Machine-learning estimates for possibly hypothetical materials (not calculations).

[ML-DFT-r2SCAN] orthorhombic Cu2HgS3 [Imm2]: V/N = 19.8 A^3/atom
[ML-r2SCAN shifted to the HSE06 gap] orthorhombic Ga4SnO7 [Pmn21]: 589 nm refractive index = 1.89
[ML-r2SCAN+rVV10 shifted to the HSE06 gap] monoclinic BaSnCl4 [C2/m]: predicted E_onset − Eg = 0.253 eV
[ML-DFT-r2SCAN] PdP2 [C2/c], at 300 K: lattice thermal diffusivity (D_lat) = 21.2 mm²/s
[ML-DFT-r2SCAN] tetragonal Sr2IrZn3Ge4 [P-4m2]: R at λ = 550 nm = 49.8 %
[ML-DFT-r2SCAN] MgZn3F6 [Cmmm]: volumetric mass density = 4.51 g/cm3
[ML-r2SCAN+rVV10] TaN-terminated Ta2N(11−21) (ε-Fe2N structure)/Bi(0001) interface: interfacial separation = 2.34 Å
[ML-DFT-r2SCAN] trigonal Ba2Mn5Ni2Sn4 [P3m1]: interband ε2 at 0.75 eV = 24.9
[ML-r2SCAN shifted to the HSE06 gap] monoclinic Dy(CH3ON)2(HCO2)3 [C2]: optical absorption edge at 10 μm⁻¹ (direct transitions only) = 6.90 eV
[ML-DFT-r2SCAN] orthorhombic Ca2LaPd4Au4 [C2221] (remark: probably metallic, and in good metals electrons carry most of the heat): amorphous limit of the lattice thermal conductivity = 0.539 W/(m K)
[ML-r2SCAN, against HSE06's band edges] trigonal silica [P3221], H(i) center: depth ΔE of the deepest defect level from the closer of Ec and Ev = 2.78 eV
[ML-DFT-r2SCAN] Sc2RhIn [Fm-3m]: R at λ = 550 nm = 35.1 %